Estimated by a model fitted to DFT

Formula & Symmetry & Case & Method & Remark & Result \\
\hline
4H-silicon carbide & - & Si–vacancy complex (Si$_{\mathrm{C}}$–V$_{\mathrm{Si}}$) & surrogate HSE & shallow levels aren't counted & transition level above valence band (+3/+2) 0.02 eV \\
2H-molybdenum(IV) sulfide & - & Al–Re complex (Al$_{\mathrm{Mo}}$–Re$_{\mathrm{Mo}}$) & estimated HSE & - & binding energy (positive if they attract) (Al_Mo(-1) + Re_Mo(+1) → Al_Mo–Re_Mo(0)) 0.37 eV \\
diamond cubic silicon & #227 & Al–Mn complex (Al$_{\mathrm{Si}}$–Mn$_{\mathrm{i}}$) & estimated HSE & - & binding energy (positive if they attract) (Fermi level at the valence band's top) 1.2 eV \\
rhombohedral LaAlO3 & R-3c & Zn on Al's site next to interstitial H & ML-predicted HSE & - & binding energy (positive if they attract) (Fermi level at the valence band's top) 0.08 eV \\